crystal, symmetry, case, method, remark, result
ordered AgGaSe0.5S1.5, C2, -, ML-r²SCAN, without LO-TO splitting, highest phonon wavenumber at q = 0 (without LO–TO splitting) 349 cm^-1
LaLuTl2O6, Pmc21, (010) surface, ML-r²SCAN, -, E_vac − E_VBM 6.25 eV
NiAl(110) on Ga2O3(11−20) (corundum type), -, -, ML-r2SCAN+rVV10 with HSE06 band edges, -, Schottky barrier to the conduction band 0.46 eV
zinc gallium oxide, Imma, O-site F, ML-r2SCAN with HSE06 band edges, further charges may be stable, charge-state transition level (+1/0) referenced to the VBM 3.36 eV
stack with a mixed oxide of barium (75%) and phosphorus (25%) between amorphous SiO2 and amorphous HfO2, -, -, ML-r²SCAN, a learned potential made the glass; this method failed a lab check; the HfO2 is largely crystalline, ΔVt -1.179 V
Ti2MnZnO6, R3, T = 300 K, ML-r2SCAN+U, -, kL (no isotope scattering) 5.4 W/m·K
La0.5Bi0.5GaO3–AgSbO3 heterointerface on a (001) SrSnO3 substrate, -, -, an ML model of a dielectric-dependent hybrid + SOC, this method failed a lab check, CBO (AgSbO3 relative to La0.5Bi0.5GaO3) -2.87 eV
LaAlO3–AgNbO3 heterointerface on a (001) BiAl0.25Sc0.75O3 substrate, -, -, an ML model of a dielectric-dependent hybrid + SOC, this method failed a lab check, CBO (AgNbO3 relative to LaAlO3) -2.40 eV